Machine-learning estimates for possibly hypothetical materials (not calculations).

ML-r2SCAN+U shifted to the HSE06 gap run on monoclinic Cs2RbCuF6 (C2/m, No. 12) finished: ν_d = 34.2
ML-r2SCAN with spin–orbit coupling run on monoclinic Bi2OBr4 (C2/c, No. 15) finished: spin splitting Δ_CB = 0.0 meV